graphite/ML WS2 contact by ML-r2SCAN+rVV10 -> W_ad (unrelaxed) 0.34 J m⁻²
ZrSiTe/ML MoSe2 contact by ML-r2SCAN+rVV10 -> W_ad (unrelaxed) 0.29 J m⁻²
VN(100)/ML arsenene contact by ML-r2SCAN+rVV10 -> W_ad (unrelaxed) 0.66 J m⁻²
monolayer SnSe2 on Rh(100) by ML-r2SCAN+rVV10 -> W_ad (unrelaxed) 5.18 J m⁻²
Hf(10-10)/ML SnO contact by ML-r2SCAN+rVV10 -> W_ad (unrelaxed) 2.34 J m⁻²
monolayer WSe2 on Ag(110) by ML-r2SCAN+rVV10 -> W_ad (unrelaxed) 0.69 J m⁻²
Sc(10-10)/ML BiOI contact by ML-r2SCAN+rVV10 -> W_ad (unrelaxed) 1.36 J m⁻²
ZrSiS/ML MoSi2N4 contact by ML-r2SCAN+rVV10 -> W_ad (unrelaxed) 0.32 J m⁻²
monolayer antimonene on Ti(10-11) by ML-r2SCAN+rVV10 -> W_ad (unrelaxed) 3.66 J m⁻²
monolayer MoSSe (S side down) on In(101) by ML-r2SCAN+rVV10 -> W_ad (unrelaxed) 0.49 J m⁻²
NbN(100)/ML MoSSe (Se side down) contact by ML-r2SCAN+rVV10 -> W_ad (unrelaxed) 0.95 J m⁻²
PdTe2/ML PdSe2 contact by ML-r2SCAN+rVV10 -> W_ad (unrelaxed) 0.30 J m⁻²
VN(100)/ML WSi2N4 contact by ML-r2SCAN+rVV10 -> W_ad (unrelaxed) 0.43 J m⁻²
IrO2(110)/ML phosphorene contact by ML-r2SCAN+rVV10 -> W_ad (unrelaxed) 2.65 J m⁻²
Re(0001)/ML GeS contact by ML-r2SCAN+rVV10 -> W_ad (unrelaxed) 2.74 J m⁻²
monolayer Bi2Te3 on Fe(110) by ML-r2SCAN+rVV10 -> W_ad (unrelaxed) 2.30 J m⁻²
Pt3Sn(111)/ML phosphorene contact by ML-r2SCAN+rVV10 -> W_ad (unrelaxed) 2.09 J m⁻²
WSi2(110)/ML PtSe2 contact by ML-r2SCAN+rVV10 -> W_ad (unrelaxed) 1.24 J m⁻²
Pd(110)/ML PtSe2 contact by ML-r2SCAN+rVV10 -> W_ad (unrelaxed) 1.77 J m⁻²
Mg(10-10)/ML MoSSe (Se side down) contact by ML-r2SCAN+rVV10 -> W_ad (unrelaxed) 0.53 J m⁻²
monolayer GaTe on Ag(100) by ML-r2SCAN+rVV10 -> W_ad (unrelaxed) 0.63 J m⁻²
Fe(100)/ML GaTe contact by ML-r2SCAN+rVV10 -> W_ad (unrelaxed) 1.55 J m⁻²
Pd(111)/ML GaTe contact by ML-r2SCAN+rVV10 -> W_ad (unrelaxed) 1.44 J m⁻²
monolayer Sb2Te3 on Ta2Se by ML-r2SCAN+rVV10 -> W_ad (unrelaxed) 0.31 J m⁻²
Rh(111)/ML SnS2 contact by ML-r2SCAN+rVV10 -> W_ad (unrelaxed) 3.16 J m⁻²
As(0001)/ML GaTe contact by ML-r2SCAN+rVV10 -> W_ad (unrelaxed) 0.21 J m⁻²
monolayer WSSe (S side down) on TiC(100) by ML-r2SCAN+rVV10 -> W_ad (unrelaxed) 0.43 J m⁻²
Pt(110)/ML SnSe contact by ML-r2SCAN+rVV10 -> W_ad (unrelaxed) 3.30 J m⁻²
monolayer MoTe2 on Pd(110) by ML-r2SCAN+rVV10 -> W_ad (unrelaxed) 1.70 J m⁻²
monolayer MoSe2 on Ta2Se by ML-r2SCAN+rVV10 -> W_ad (unrelaxed) 0.35 J m⁻²
Pd(110)/ML SnS contact by ML-r2SCAN+rVV10 -> W_ad (unrelaxed) 3.01 J m⁻²
Pt(100)/ML SnSe2 contact by ML-r2SCAN+rVV10 -> W_ad (unrelaxed) 3.19 J m⁻²